Task: estimate the ML-r2SCAN+rVV10 result for the (13-41) surface of Dy2SiTe (space group R-3m).
Answer: WF 4.20 eV

Task: estimate the ML model of a dielectric-dependent hybrid + SOC result for the junction between β-In0.5Al0.5GaO3 and β-In0.25Al0.75GaO3, strained to β-Al0.25Ga1.75O3 (010) (remark: this method failed a lab check).
Answer: valence band offset (β-Al0.5In0.5GaO3 relative to β-Al0.75In0.25GaO3) 0.21 eV

Q: What does ML-HSE give for orthorhombic MgSrTb2Si2N6 (space group Pmc21, No. 26)?
A: The formation energy per atom is -1.37 eV atom⁻¹.

Q: What does ML-r²SCAN give for cubic TiVPt12Rh2 (space group P-43m, No. 215)?
A: The bulk elastic modulus is 262 GPa.